# Approximate values from a learned model for known or invented materials (not first-principles results)

| formula | symmetry | case | theory | remark | result |
|---|---|---|---|---|---|
| a-Te39Sb34As27 | - | - | ML-r2SCAN+rVV10 | a learned potential made the glass | Young modulus 23.8 GPa |
| VCrPd6 (113) | P4/mmm | - | ML-DFT-r2SCAN | - | work function Φ 4.68 eV |
| Be2GeO4 | I-4 | - | ML-DFT-r2SCAN | - | ε_s 6.8 |
| Sr3Al2B11Pd6C3 | I4/mmm | - | ML-DFT-r2SCAN | - | predicted electronic band gap 0.00 eV |
| platinum ditelluride monolayer/titanium(11-20) | - | - | ML-r2SCAN+rVV10 | - | rigid work of separation 4.01 J/m² |
| AlNbO4 | P-3m1 | - | ML-DFT-HSE06 | - | high-frequency relative permittivity 3.04 |
| MgMnSnS4 | Imma | - | ML-r2SCAN+rVV10 | - | shear modulus 25.6 GPa |
| CoTiWO6 | P-31c | - | ML-r2SCAN+U | - | effective mass (holes) 5.0 mₑ |
| KNaHfCl6 | P-31c | (10-12) surface, from the bulk band edges | ML-DFT-HSE06 | - | E_vac − E_VBM 8.66 eV |
| KNaIn4Ga4F24 | P-3m1 | - | ML-DFT-r2SCAN | - | plasma energy 2.13 eV |
| bismuth selenide monolayer/aluminum(111) | - | - | ML-r2SCAN+rVV10 with HSE06 band edges | this method failed a lab check | Schottky barrier to the conduction band -0.86 eV |
| interface of BiLuO3 with lead hafnate on a (001) CaSnO3 substrate | - | - | an ML model of a dielectric-dependent hybrid+SOC | this method failed a lab check | CBO (second layer relative to the first layer) -0.73 eV |
| ScRhP | P63/mmc | - | ML-r2SCAN, quasi-harmonic to first order | - | r2SCAN-calculated average linear thermal expansivity at T = 300 K 10.7 10⁻⁶/K |
| La2GeWO8 (100) | I-4 | from the bulk band edges | ML-DFT-HSE06 | - | E_vac − E_VBM 7.98 eV |
| YRh2 on O-terminated diamond(001) | - | - | ML-r2SCAN with HSE06 band edges | this method failed a lab check | Schottky barrier to the conduction band 4.05 eV |
| GaSi3N5 | P63/m | - | ML-DFT-r2SCAN | - | high-frequency relative permittivity 4.16 |